Surrogate-model predictions

ML-predicted HSE06 run on monoclinic ZrO2, O at a site normally held by Zr with substitutional Hf on the Zr site as its nearest neighbour (remark: shallow levels aren't counted) finished: transition level below conduction band (-2/-3) = 1 eV
ML-HSE06 run on Hf0.5Zr0.5O2 in hafnia's polar orthorhombic form, with Hf and Zr in alternate (001) planes, one Ta atom in place of a host Zr atom and C at an interstitial site on neighbouring sites finished: complex binding energy for total charge -1 = 0.94 eV
surrogate HSE06 run on α-Al2O3, tin at an aluminum site beside a manganese atom occupying an aluminum site (remark: shallow levels aren't counted) finished: +1/0 level relative to the VBM = 2.98 eV
surrogate HSE06 run on beta-Si3N4 in P63/m, Ba on Si's site next to O on N's site finished: fixed-charge binding energy for Ba_Si(-1) + O_N(+1) → Ba_Si–O_N(0) = 2.54 eV
estimated HSE06 run on polar orthorhombic HfO2, nearest-neighbor pair of boron substituting for hafnium and substitutional arsenic on the oxygen sublattice (remark: shallow levels aren't counted) finished: transition level above valence band (-2/-4) = 5.75 eV
estimated HSE06 run on α-quartz SiO2, N occupying one O site and Ga on the O sublattice on neighbouring sites (remark: shallow levels aren't counted) finished: thermodynamic charge transition level (-1/-2) from the valence band = 5.87 eV
ML-predicted r2SCAN run on wurtzite BeO, Zr on interstitial sites carrying total charge +2 finished: diffusion barrier = 2.11 eV
surrogate HSE06 run on InGaZnO4 in P2/m, Zr-on-In substitution and substitutional Ba on the Zn site on neighbouring sites, an ordered alloy (remark: shallow levels aren't counted) finished: ε(+2/+1) above the valence band maximum = 0.27 eV
ML-predicted r2SCAN run on bulk 2H-WSe2, +3 state of B on interstitial sites finished: migration barrier = 1.04 eV
surrogate HSE06 run on cassiterite (SnO2), V_Sn-Co_i pair finished: association energy for v_Sn(0) + Co_i(+2) → v_Sn–Co_i(+2) = 2.88 eV
estimated HSE06 run on cubic Y2O3 in Ia-3, Si-on-Y substitution immediately neighbouring I occupying one O site finished: binding energy for all-neutral constituents = 2.41 eV
ML-estimated HSE06 run on silicon, Au on Si's site next to Au on Si's site (remark: shallow levels aren't counted) finished: transition level above valence band (-1/-2) = 0.98 eV
estimated HSE06 run on wurtzite AlN, Mg occupying one Al site adjacent to Mn occupying one Al site (remark: shallow levels aren't counted) finished: transition level above valence band (+1/0) = 1.14 eV
ML-estimated HSE06 run on bixbyite Sc2O3, nearest-neighbor pair of interstitial O and In in place of one Sc atom (remark: shallow levels aren't counted) finished: ε(0/-2) referenced to the valence band edge = 2.3 eV
estimated HSE06 run on rutile GeO2, Ga on Ge's site next to Mg on Ge's site (remark: shallow levels aren't counted) finished: energy of the 0/-1 transition below the conduction band bottom = 3.06 eV
estimated HSE06 run on wurtzite ZnO, Ga on the O sublattice in the first coordination shell of substitutional Cd on the Zn site finished: binding energy (positive if they attract) (Cd_Zn(0) + Ga_O(+3) → Cd_Zn–Ga_O(+3)) = 0.47 eV